Estimates, from a fitted model

For each compound: ML-estimated volume per atom [Å³ per atom]; ML-estimated heat of formation [eV atom⁻¹]; ML-estimated bulk modulus [GPa]; ML-estimated highest phonon frequency [cm⁻¹]
S0.42Sb4SnTe6.58: 31.5 -0.18 35 180
Ta0.43Fe2.57: 12.51 -0.06 170 320
Cr2As3H14C4O12F2: 10.45 -1.02 24 2981
CaO8Sb2V (P2_1/c, no. 14): 12.40 -2.19 110 875
Ag9Cr3P7Tb2: 17.28 -0.40 100 357
K2PtSi2: 26.9 -0.39 35 630
TlH2CI3 (P21/c): 27.7 -0.19 10 1967
EuK3O12Se3: 16.37 -1.68 33 920
Al2BaLu2O7: 12.29 -3.63 160 807
PrH5Te2O8: 12.24 -1.53 36 2125
Y0.99Ca0.01CrO3 (Pnma, no. 62): 10.89 -3.21 200 701
Ba4O9Ru2Zn: 15.09 -2.31 110 723
Mg0.5Ba0.5Ga2S4: 22.9 -1.30 43 430
BrFH6LiNO4: 10.76 -0.93 17 3331
Mg0.05Cd0.95Se: 27.9 -0.76 53 239
BaLa3GaS7: 24.6 -2.18 61 380
SrSbH6C4N2F6: 11.92 -1.21 16 2904
H8N2O4W: 9.22 -0.93 19 3033
TlInSb2Se6: 27.5 -0.34 27 231
H20N14O9W6: 10.64 -0.62 23 3085
SrH2Se2O8: 13.06 -1.40 39 1687
CoGaO3: 9.30 -1.77 220 707
Nb4P5: 16.71 -0.95 150 432
Sc2Mn2Si5: 14.63 -0.59 130 454